compound	symmetry	case	theory	result
Hf₅YLi₄N₉	No. 12	-	ML-r2SCAN	estimated band-gap energy 1.30 eV
Sn₃Cu₇Ga₃SbTe₁₄	No. 9	diffusion of interstitial Cu, ion charge: 1, path: the easiest	ML-r²SCAN+rVV10 on a learned potential's paths	E_mig 0.25 eV
Zn₃Fe₄Si₂Pd₄Au₃	No. 221	(310) surface	ML-RPBE	adsorption energy of atomic oxygen at the GGA-RPBE level -0.34 eV
RaY2O4	Fd-3m	-	ML-r2SCAN	hole effective mass 1.86 m_e